Sr4PtAu3 (space group R-3m) by ML-r²SCAN => luminous transmittance of a 10 nm thick film 40.4 %
Ta2SiB2 (space group Pmmn) by ML-r²SCAN => luminous transmittance of a 10 nm thick film 21.6 %
HfTiV2Rh2 (space group P-62m) by ML-r²SCAN => luminous transmittance of a 10 nm thick film 16.9 %
Ni5Te2Si (space group I4/mmm) by ML-r²SCAN => luminous transmittance of a 10 nm thick film 24.6 %
Zr3V2Ga4 (space group Pnma) by ML-r²SCAN => luminous transmittance of a 10 nm thick film 23.4 %
YRuMg (space group Pnma) by ML-r²SCAN => luminous transmittance of a 10 nm thick film 19.0 %
MnCo2As2 (space group P4mm) by ML-r2SCAN+rVV10 => luminous transmittance of a 10 nm thick film 26.5 %
YScCTe (space group R3m) by ML-r²SCAN => luminous transmittance of a 10 nm thick film 38.2 %
SrRh2Ge (space group Cmcm) by ML-r²SCAN => luminous transmittance of a 10 nm thick film 27.9 %
Ba2Pd4ZnGe3 (space group P-4m2) by ML-r²SCAN => luminous transmittance of a 10 nm thick film 39.7 %
Ca3Be4Cd8 (space group Fm-3m) by ML-r²SCAN => luminous transmittance of a 10 nm thick film 28.3 %
Sc4Te5S (space group C2/m) by ML-r2SCAN+rVV10 => luminous transmittance of a 10 nm thick film 35.5 %